1. AsBa2Fe4P3 (space group Amm2, #38): ML-r²SCAN maximum plasma frequency 1.1 eV
2. BaLi3Sb2 (space group C2/m, #12): ML-r2SCAN+rVV10 and r2SCAN electron polaron coupling constant α 0.9
3. V6CrIr (space group Pm-3): ML-r²SCAN cohesive energy (E_coh) 5.1 eV per atom
4. Ca2Al6NiAg5Au2 (space group Cmcm): ML-r²SCAN B/G ratio 2.5
5. C14H6CrClN2O4 (space group P-1): ML-r2SCAN+rVV10 shear-wave speed c_s 1.9 km s⁻¹
6. NbNd2O6Rb (space group C2/m, #12): ML-r²SCAN lattice vibrational free energy at 100 K 55 meV per atom
7. Au2Rh (space group Cmce, #64): ML-r²SCAN interband ε_2 averaged over 800–2500 nm 57
8. C10H15YNO9P2 (space group C2, #5): ML-HSE06 estimated E_gap with SO coupling 4.9 eV